Surrogate-model predictions

Crystal; Functional; Remark; Interfacial work of separation [J/m^2]
L10 MnPt(101) covered by L12 HfIr3(111); ML-predicted r2SCAN+rVV10; -; 4.84
Pm-3m LaMg(100) on P6/mmm TiB2(10-12); ML-predicted r2SCAN+rVV10; -; 2.98
F-43m NiMnSb(110) on I4/mmm Pr2O2Te(103); ML-predicted r2SCAN+rVV10; this method failed a lab check: work of separation; 1.15
Fm-3m Pd(110) on Pnnm Pd2B(110); ML-predicted r2SCAN+rVV10; -; 3.28
monoclinic La2Si2O7(011) covered by hexagonal Hf(0001); ML-predicted r2SCAN+rVV10; this method failed a lab check: work of separation; 1.37
R-3m Pt3Te4(0001) on P42/mnm IrO2(101); ML-predicted r2SCAN+rVV10; -; 0.84
CoAl(110) in contact with LaPO4(010); ML-predicted r2SCAN+rVV10; this method failed a lab check: a work of adhesion's change between two substrates; 0.56
cubic GaSb(110) covered by cubic BeS(110); ML-predicted r2SCAN+rVV10; -; 0.21
cubic CaF2(111) covered by orthorhombic Cr3C2(001); ML-predicted r2SCAN+rVV10; this method failed a lab check: work of separation; 0.62
WC-type ZrTe(11-20) covered by WC-type MoP(10-10); ML-predicted r2SCAN+rVV10; -; 2
I4/mcm Hf2Si(101) on I4/m Ga2Te5(101); ML-predicted r2SCAN+rVV10; this method failed a lab check: work of separation; 2.25
cubic Ti2C(100) covered by cubic LaRu2(100); ML-predicted r2SCAN+rVV10; -; 3.56
fcc Rh(100) covered by marcasite-type CuSe2(101); ML-predicted r2SCAN+rVV10; -; 2.71
α-Al(110) covered by tetragonal TaO2(100); ML-predicted r2SCAN+rVV10; -; 1.64
Rh(111) in contact with BeO(11−20); ML-predicted r2SCAN+rVV10; this method failed a lab check: a work of adhesion's change between two substrates; 1.05
antifluorite Na2Te(111) covered by cubic BaF2(110); ML-predicted r2SCAN+rVV10; -; 0.57
P-6m2 MoP(10-10) on I41/amd LuVO4(110); ML-predicted r2SCAN+rVV10; this method failed a lab check: work of separation; 0.6
P6/mmm ThNi2(10-11) on P63mc PbI2(0001) [4H polytype]; ML-predicted r2SCAN+rVV10; this method failed a lab check: work of separation; 0.76
tetragonal Sr2Nb5O9(001) covered by cubic PtAl(110); ML-predicted r2SCAN+rVV10; -; 2.04
fluorite-type NiSi2(111) covered by B2 YAg(111); ML-predicted r2SCAN+rVV10; -; 2.54
cubic NiMnSb(110) covered by tetragonal FePd(101); ML-predicted r2SCAN+rVV10; -; 2.82
cubic Laves phase PrPt2(100) covered by cubic YZn(100); ML-predicted r2SCAN+rVV10; -; 3.4
tetragonal KN3(001) covered by orthorhombic NiSi(111); ML-predicted r2SCAN+rVV10; this method failed a lab check: work of separation; 0.68
rhombohedral B(10-11) covered by cubic LuMg(100); ML-predicted r2SCAN+rVV10; this method failed a lab check: work of separation; 4.22
P4/nmm BiOF(001) on Pnma SrV2O6(001); ML-predicted r2SCAN+rVV10; -; 0.55
trigonal Ta2C(0001) covered by rhombohedral Zr3O(0001); ML-predicted r2SCAN+rVV10; -; 5.13
P4/mmm TaRu(101) on P-3m1 NiTe2(0001); ML-predicted r2SCAN+rVV10; -; 2.3
monoclinic InNbO4(110) covered by fcc Cu(100); ML-predicted r2SCAN+rVV10; this method failed a lab check: work of separation; 1.41
B1 NaI(100) covered by rhombohedral NaRhO2(10-14); ML-predicted r2SCAN+rVV10; -; 0.44
L12 HfIr3(100) covered by hexagonal TiSe(10-10); ML-predicted r2SCAN+rVV10; -; 3.7
face-centered cubic Ag(110) covered by orthorhombic NiSi(011); ML-predicted r2SCAN+rVV10; -; 2.13
Hf(0001) in contact with Li2O(110); ML-predicted r2SCAN+rVV10; this method failed a lab check: a work of adhesion's change between two substrates; 1.63